{"compound": "Si/amorphous SiCaO3 interface", "method": "ML-r2SCAN with hybrid band edges", "remark": "a learned potential made the glass; this method failed a lab check", "conduction band offset (SiCaO3 relative to Si) [eV]": 2.13}
{"compound": "Si/amorphous Al0.6Zr0.4O1.7 interface", "method": "ML-r2SCAN with hybrid band edges", "remark": "a learned potential made the glass; this method failed a lab check", "conduction band offset (Al0.6Zr0.4O1.7 relative to Si) [eV]": 1.43}
{"compound": "GaP/amorphous Si2Y2O7 interface", "method": "ML-r2SCAN with hybrid band edges", "remark": "a learned potential made the glass; this method failed a lab check", "conduction band offset (Si2Y2O7 relative to GaP) [eV]": 2.17}
{"compound": "InAs/amorphous Ti0.8Y0.2O1.9 interface", "method": "ML-r2SCAN with hybrid band edges", "remark": "a learned potential made the glass; this method failed a lab check", "conduction band offset (Ti0.8Y0.2O1.9 relative to InAs) [eV]": 2.15}
{"compound": "4H-SiC/amorphous Lu0.6Pr0.4O1.5 interface", "method": "ML-r2SCAN with hybrid band edges", "remark": "a learned potential made the glass; this method failed a lab check; 4f levels left out", "conduction band offset (Lu0.6Pr0.4O1.5 relative to 4H-SiC) [eV]": -0.05}
{"compound": "4H-SiC/amorphous Nb0.8Si0.2S2.4 interface", "method": "ML-r2SCAN with hybrid band edges", "remark": "a learned potential made the glass; this method failed a lab check", "conduction band offset (Nb0.8Si0.2S2.4 relative to 4H-SiC) [eV]": 0.53}
{"compound": "GaN/amorphous Nb0.9Zr0.1O2.45 interface", "method": "ML-r2SCAN with hybrid band edges", "remark": "a learned potential made the glass; this method failed a lab check", "conduction band offset (Nb0.9Zr0.1O2.45 relative to GaN) [eV]": 0.80}
{"compound": "amorphous Hf0.9Sc0.1O1.95 on 4H-SiC", "method": "ML-r2SCAN with hybrid band edges", "remark": "a learned potential made the glass; this method failed a lab check", "conduction band offset (Hf0.9Sc0.1O1.95 relative to 4H-SiC) [eV]": 0.86}
{"compound": "ML WS2/amorphous Zr0.9Sn0.1O1.71N0.19 interface", "method": "ML-r2SCAN with hybrid band edges", "remark": "a learned potential made the glass; this method failed a lab check", "conduction band offset (Zr0.9Sn0.1O1.71N0.19 relative to WS2) [eV]": 1.18}
{"compound": "ML MoTe2/amorphous Si0.7B0.3O1.85 interface", "method": "ML-r2SCAN with hybrid band edges", "remark": "a learned potential made the glass; this method failed a lab check", "conduction band offset (Si0.7B0.3O1.85 relative to MoTe2) [eV]": 2.72}
{"compound": "SiGe/amorphous Ta0.7La0.3O2.2 interface", "method": "ML-r2SCAN with hybrid band edges", "remark": "a learned potential made the glass; this method failed a lab check", "conduction band offset (Ta0.7La0.3O2.2 relative to SiGe) [eV]": 1.48}
{"compound": "Ge/amorphous Sc0.7Nb0.3O1.8 interface", "method": "ML-r2SCAN with hybrid band edges", "remark": "a learned potential made the glass; this method failed a lab check", "conduction band offset (Sc0.7Nb0.3O1.8 relative to Ge) [eV]": 1.90}
{"compound": "amorphous P0.6Nd0.4O2.1 on 4H-SiC", "method": "ML-r2SCAN with hybrid band edges", "remark": "a learned potential made the glass; this method failed a lab check; 4f levels left out", "conduction band offset (P0.6Nd0.4O2.1 relative to 4H-SiC) [eV]": 3.11}
{"compound": "GaN/amorphous Sc0.9Tm0.1O1.5 interface", "method": "ML-r2SCAN with hybrid band edges", "remark": "a learned potential made the glass; this method failed a lab check; 4f levels left out", "conduction band offset (Sc0.9Tm0.1O1.5 relative to GaN) [eV]": 1.66}
{"compound": "GaN/amorphous Si0.9Ba0.1O1.9 interface", "method": "ML-r2SCAN with hybrid band edges", "remark": "a learned potential made the glass; this method failed a lab check", "conduction band offset (Si0.9Ba0.1O1.9 relative to GaN) [eV]": 3.55}
{"compound": "GaN/amorphous InxHf1−xO2 (x = 0.6) interface", "method": "ML-r2SCAN with hybrid band edges", "remark": "a learned potential made the glass; this method failed a lab check", "conduction band offset (In0.6Hf0.4O2 relative to GaN) [eV]": -0.41}
{"compound": "ML MoTe2/amorphous LuPrO3 interface", "method": "ML-r2SCAN with hybrid band edges", "remark": "a learned potential made the glass; this method failed a lab check; 4f levels left out", "conduction band offset (LuPrO3 relative to MoTe2) [eV]": 2.96}
{"compound": "ML WS2/amorphous Ho0.8B0.2O1.5 interface", "method": "ML-r2SCAN with hybrid band edges", "remark": "a learned potential made the glass; this method failed a lab check; 4f levels left out", "conduction band offset (Ho0.8B0.2O1.5 relative to WS2) [eV]": 3.07}
{"compound": "ML MoS2/amorphous Zr0.9Sr0.1Te1.9 interface", "method": "ML-r2SCAN with hybrid band edges", "remark": "a learned potential made the glass; this method failed a lab check", "conduction band offset (Zr0.9Sr0.1Te1.9 relative to MoS2) [eV]": 1.33}
{"compound": "Si3Ge/amorphous B0.7Al0.3O1.5 interface", "method": "ML-r2SCAN with hybrid band edges", "remark": "a learned potential made the glass; this method failed a lab check", "conduction band offset (B0.7Al0.3O1.5 relative to Si3Ge) [eV]": 3.33}
{"compound": "amorphous Sr0.8Nb0.2O1.3 on GaSb", "method": "ML-r2SCAN with hybrid band edges", "remark": "a learned potential made the glass; this method failed a lab check", "conduction band offset (Sr0.8Nb0.2O1.3 relative to GaSb) [eV]": 1.69}
{"compound": "GaAs/amorphous Y0.6Al0.4O1.5 interface", "method": "ML-r2SCAN with hybrid band edges", "remark": "a learned potential made the glass; this method failed a lab check", "conduction band offset (Y0.6Al0.4O1.5 relative to GaAs) [eV]": 2.05}
{"compound": "ML WS2/amorphous Ta0.9Al0.1O2.4 interface", "method": "ML-r2SCAN with hybrid band edges", "remark": "a learned potential made the glass; this method failed a lab check", "conduction band offset (Ta0.9Al0.1O2.4 relative to WS2) [eV]": 0.70}
{"compound": "GaN/amorphous P2Zr2Se9 interface", "method": "ML-r2SCAN with hybrid band edges", "remark": "a learned potential made the glass; this method failed a lab check", "conduction band offset (P2Zr2Se9 relative to GaN) [eV]": 1.07}
{"compound": "Si/amorphous ZrxHf1−xO2 (x = 0.7) interface", "method": "ML-r2SCAN with hybrid band edges", "remark": "a learned potential made the glass; this method failed a lab check", "conduction band offset (Zr0.7Hf0.3O2 relative to Si) [eV]": 1.17}
{"compound": "amorphous Si0.7Ge0.3O2 on InGaP2", "method": "ML-r2SCAN with hybrid band edges", "remark": "a learned potential made the glass; this method failed a lab check", "conduction band offset (Si0.7Ge0.3O2 relative to InGaP2) [eV]": 2.76}
{"compound": "SiGe3/amorphous Er0.6Si0.4O1.7 interface", "method": "ML-r2SCAN with hybrid band edges", "remark": "a learned potential made the glass; this method failed a lab check; 4f levels left out", "conduction band offset (Er0.6Si0.4O1.7 relative to SiGe3) [eV]": 2.93}
{"compound": "amorphous Si0.7Ti0.3O2 on GaAs", "method": "ML-r2SCAN with hybrid band edges", "remark": "a learned potential made the glass; this method failed a lab check", "conduction band offset (Si0.7Ti0.3O2 relative to GaAs) [eV]": 1.94}
{"compound": "4H-SiC/amorphous SiO1.22N0.52 interface", "method": "ML-r2SCAN with hybrid band edges", "remark": "a learned potential made the glass; this method failed a lab check", "conduction band offset (Si1O1.22N0.52 relative to 4H-SiC) [eV]": 2.53}
{"compound": "4H-SiC/amorphous Zr0.9Hf0.1O1.71N0.19 interface", "method": "ML-r2SCAN with hybrid band edges", "remark": "a learned potential made the glass; this method failed a lab check", "conduction band offset (Zr0.9Hf0.1O1.71N0.19 relative to 4H-SiC) [eV]": 0.08}
{"compound": "InAs/amorphous Al2Hf2O7 interface", "method": "ML-r2SCAN with hybrid band edges", "remark": "a learned potential made the glass; this method failed a lab check", "conduction band offset (Al2Hf2O7 relative to InAs) [eV]": 3.62}
{"compound": "ML MoSe2/amorphous Sn0.9Y0.1O1.95 interface", "method": "ML-r2SCAN with hybrid band edges", "remark": "a learned potential made the glass; this method failed a lab check", "conduction band offset (Sn0.9Y0.1O1.95 relative to MoSe2) [eV]": -1.48}